# Learned estimates of DFT results for possibly hypothetical materials

TaZn2P3 (space group #36), (010) surface plane by ML-r²SCAN -> IP 5.37 eV
LaAg2O4 (space group #88), (112) surface plane by ML-r²SCAN -> IP 5.17 eV
BiPaSe4 (space group Pmc21), (010) surface by ML-r2SCAN+rVV10 -> IP 5.68 eV
CaMg2N2 (space group P-3m1), (10-11) surface by ML-r²SCAN -> IP 3.20 eV
RbSr2ReO5 (space group #14), (301) surface plane by ML-r2SCAN+rVV10 -> IP 2.01 eV
GeAl2As4O11 (space group C2), (10-1) surface by ML-r²SCAN -> IP 6.63 eV
Na2Sc4AsPS4 (space group #11), (011) surface plane by ML-r2SCAN+rVV10 -> IP 4.43 eV
SrTe (space group Fm-3m), (100) surface by ML-r2SCAN+rVV10 -> IP 4.73 eV
CdSiP2 chalcopyrite, (110) surface plane by ML-r²SCAN -> IP 5.75 eV
Sm2CaO4 (space group #227), (111) surface plane by ML-r²SCAN (remark: 4f levels left out) -> IP 3.21 eV
CuNi9O10 (space group #2), (1-21) surface plane by ML-r2SCAN+U -> IP 4.62 eV
VO(OH) (space group #160), (11-20) surface plane by ML-r2SCAN+rVV10 -> IP 4.35 eV
Na2Ta4Cu5Hg5Te16 (space group #2), (10-2) surface plane by ML-r²SCAN -> IP 4.72 eV
Ca2GeO4 (space group #148), (21-31) surface plane by ML-r²SCAN -> IP 4.88 eV
ZnCd2Si3As3P3 (space group #2), (110) surface plane by ML-r²SCAN -> IP 5.44 eV
K2LiYCl6 (space group #225), (311) surface plane by ML-r2SCAN+rVV10 -> IP 7.02 eV
Ga4GeSb2Se (space group #121), (102) surface plane by ML-r2SCAN+rVV10 -> IP 4.89 eV
Pr6O7S2 (space group #164), (01-16) surface plane by ML-r²SCAN (remark: 4f levels left out) -> IP 4.87 eV
LaNbRh2Sb2 (space group #31), (010) surface plane by ML-r²SCAN -> IP 3.25 eV
GeS (space group #225), (001) surface plane by ML-r²SCAN -> IP 4.44 eV
AgZnAlS3 (space group #8), (010) surface plane by ML-r²SCAN -> IP 6.11 eV
HfIrSb (space group F-43m), (110) surface by ML-r²SCAN -> IP 4.10 eV
FeCl3 (space group #167), (10-11) surface plane by ML-r2SCAN+U -> IP 7.94 eV
RhPO4·2H2O (space group #14), (001) surface plane by ML-r2SCAN+rVV10 -> IP 6.36 eV
ZnGeO2 (space group P21), (10-1) surface by ML-r2SCAN+U -> IP 5.66 eV
C16H10O5 (space group #96), (001) surface plane by ML-r2SCAN+rVV10 -> IP 5.62 eV
C20H20MnN2O8 (space group #2), (011) surface plane by ML-r2SCAN+rVV10 -> IP 4.49 eV
Ba3CaSb2O9 (space group P63/mmc), (10-10) surface by ML-r²SCAN -> IP 4.14 eV
Cd13Ge2I24 (space group #147), (11-22) surface plane by ML-r2SCAN+U+rVV10 -> IP 5.78 eV
AgNiAlBr6 (space group #36), (100) surface plane by ML-r²SCAN -> IP 6.68 eV
ZnBeTe2 (space group #160), (11-20) surface plane by ML-r²SCAN -> IP 5.45 eV
HfSnS3 (space group #14), (100) surface plane by ML-r²SCAN -> IP 5.33 eV